Learned estimates of DFT results for known or invented materials (not first-principles results):

Q: What does ML-r2SCAN with HSE06 band edges give for a Zn substitutional on Ca in BaCaSn [Pnma] (in the growth that favours it most) (remark: further charges may be stable)?
A: The defect formation enthalpy with the Fermi energy at midgap is 0.79 eV.

Task: estimate the ML-r2SCAN result for NaReSiO6 [P2_1].
Answer: compression modulus 30.4 GPa

Q: What does ML-r2SCAN+rVV10 with HSE06 band edges give for the interface between Ga(010) and trigonal boria-structured B2O3(01−11)?
A: The electron injection barrier is 3.46 eV.

Q: What does ML-r2SCAN0 give for NaBrF4 [I-4]?
A: The total (electronic + ionic) dielectric constant is 5.33.

Q: What does ML-r2SCAN give for IrSiP [Pmn2_1]?
A: The compression modulus is 199 GPa.

Task: estimate the ML-r2SCAN result for BaNi(CO3)2 [P321].
Answer: hole mass 3.21 m0

Task: estimate the ML-r2SCAN result for Sr2CdTeO6 [P21/c].
Answer: estimated Eg 2.52 eV

Task: estimate the ML-r2SCAN+rVV10 result for a (13-1) slab of Ca3Ga2P4 [C2/c].
Answer: surface energy σ 0.81 J/m2

Task: estimate the ML-r2SCAN result for Sc3Ir in contact with a-HfO2 (remark: a learned potential made the glass).
Answer: unrelaxed interfacial separation energy per unit area 3.60 J/m2

Q: What does ML-r2SCAN+rVV10 give for (Ta2O5)0.238(SiO2)0.462(Y2O3)0.192(Na2O)0.108 glass (remark: a learned potential made the glass)?
A: The Young's modulus is 80 GPa.

Task: estimate the ML-r2SCAN+rVV10 result for a (001) slab of Be5S3Se2 [C2].
Answer: VBM depth below vacuum 6.43 eV

Task: estimate the ML-HSE06 result for BaGeS3 [P2_12_12_1].
Answer: estimated Eg 3.37 eV

Q: What does ML-r2SCAN+rVV10 give for BaLa2Se4 [I-42d]?
A: The estimated Eg is 2.22 eV.

Q: What does ML-r2SCAN give for Hf12Ga4Co9BPt2 [P-62m]?
A: The modulus of rigidity is 80 GPa.

Q: What does ML-r2SCAN+rVV10 with HSE06 band edges give for hexagonal MoSe2(0001) deposited on cubic KMgF3(100)?
A: The Ev(MoSe2) - Ev(KMgF3) is 3.92 eV.

Q: What does ML-PBEsol give for Ta7Cu14SnHPd10 [Fm-3m]?
A: The modulus of rigidity is 62 GPa.

Q: What does ML-r2SCAN give for Ta2WCo2Zn2 [I4/mmm]?
A: The estimated Eg is 0.00 eV.

Task: estimate the ML-r2SCAN+U result for In2CrF6 [Immm].
Answer: electron band mass 0.78 m0

Q: What does ML-r2SCAN give for BaAu4Ge [Cmmm]?
A: The compression modulus is 84 GPa.

Q: What does ML-r2SCAN+U give for BaNa2SrSe2S2 [Cm]?
A: The electron band mass is 0.44 m0.

Task: estimate the ML-r2SCAN result for the (203) surface of ZnHf2C3 [Pnma].
Answer: E_vac − EF 3.83 eV

Task: estimate the ML-r2SCAN+rVV10 result for Y2MnBBi [Cmmm].
Answer: compression modulus 71 GPa

Q: What does ML-r2SCAN with HSE06 band edges give for the Ac self-interstitial in Ac2H4Se [Cmce] (in the growth that favours it most) (remark: further charges may be stable)?
A: The defect formation enthalpy with the Fermi energy at midgap is 3.32 eV.

Task: estimate the ML-r2SCAN result for Ag3PdGaO4 [P31m].
Answer: electron-phonon resistivity at 300 K 38.2 micro-ohm cm

Q: What does ML-r2SCAN give for Y3SiAl3Sn2 [P-62m]?
A: The modulus of rigidity is 39.2 GPa.

Q: What does an ML model of a dielectric-dependent hybrid+SOC give for the NaTaxSb1−xO3 (x = 0.5)/LaGaO3 heterojunction on YLuO3(001) (remark: this method failed a lab check)?
A: The Ev(NaTa0.5Sb0.5O3) - Ev(LaGaO3) is -0.36 eV.

Task: estimate the ML-r2SCAN+rVV10 result for amorphous In77Ga13Ge10 oxide (remark: a learned potential made the glass).
Answer: Young's modulus 106 GPa

Task: estimate the ML-HSE06 result for Ba2SiZrO6 [Fm-3m].
Answer: clamped-ion dielectric permittivity ε(∞) 4.16

Task: estimate the ML-HSE06 result for amorphous Si54Al42Sr4 oxynitride with 23% N (remark: a learned potential made the glass).
Answer: estimated band gap Eg including band-tail states 4.59 eV

Q: What does ML-r2SCAN+rVV10 give for Hg4ZnAs2I4 [I-4]?
A: The electron band mass is 0.155 m0.

Task: estimate the ML-r2SCAN with HSE06 band edges result for a RuGa contact to GaP(001) (remark: this method failed a lab check).
Answer: electron injection barrier 1.33 eV

Task: estimate the ML-r2SCAN result for the (01-12) surface of LiAlS2 [R-3m] (from the bulk band edges).
Answer: VBM depth below vacuum 6.83 eV